Neural-network predictions for materials that may not exist (not first-principles results):

| Compound | Symmetry | Theory | Resistivity ρ at 300 K [micro-ohm cm] |
|---|---|---|---|
| HfNi2Cr5 | I4/mmm | ML-DFT (r2SCAN) | 51 |
| CaCeB | P4/nmm | ML-DFT (r2SCAN) | 52 |
| CaTi3N4 | Cmmm | ML-DFT-PBEsol | 30.8 |
| Ti2ZrC2 | C2/m | ML-DFT (r2SCAN) | 23.5 |